Machine-learning estimates, not calculations

| formula | theory | remark | work of separation [J/m²] |
|---|---|---|---|
| hexagonal CrSb(0001)/pyrochlore Bi<sub>2</sub>Ru<sub>2</sub>O<sub>7</sub>(111) | ML-predicted r2SCAN+rVV10 | - | 2.94 |
| hexagonal NbB<sub>2</sub>(11-20)/orthorhombic Si<sub>2</sub>N<sub>2</sub>O(100) | ML-predicted r2SCAN+rVV10 | this method failed a lab check: work of separation | 2.54 |
| hexagonal LiPd(10-10)/tetragonal Sn(101) | ML-predicted r2SCAN+rVV10 | - | 2.49 |
| Pnma LaLuO3(100) on P21/c SrBiO3(010) | ML-predicted r2SCAN+rVV10 | - | 2.25 |
| orthorhombic SrSi<sub>6</sub>N<sub>8</sub>(100)/cubic SrTe(100) | ML-predicted r2SCAN+rVV10 | - | 1.29 |
| zinc-blende ZnTe(111)B/trigonal BaMg<sub>2</sub>P<sub>2</sub>(0001) | ML-predicted r2SCAN+rVV10 | - | 0.88 |
| Pm-3m TiIr3(100) on Fm-3m Al(111) | ML-predicted r2SCAN+rVV10 | - | 5.64 |
| SnO<sub>2</sub>(100) (rutile type) covered by Pt<sub>3</sub>Sn(111) | ML-predicted r2SCAN+rVV10 | this method failed a lab check: a work of adhesion's change between two substrates | 1.26 |
| fcc Ag(100)/monoclinic AlNbO<sub>4</sub>(001) | ML-predicted r2SCAN+rVV10 | this method failed a lab check: work of separation | 0.64 |
| Ta<sub>2</sub>Si(101) (CuAl2 type) covered by NiAl(110) | ML-predicted r2SCAN+rVV10 | this method has passed no lab check, and failed one on pairs that react | 3.62 |
| LiCl(001) (rock salt type) covered by Zr(0001) | ML-predicted r2SCAN+rVV10 | this method failed a lab check: a work of adhesion's change between two substrates | 0.52 |
| orthorhombic SrCO<sub>3</sub>(101)/tetragonal ZnP<sub>2</sub>(001) | ML-predicted r2SCAN+rVV10 | - | 0.78 |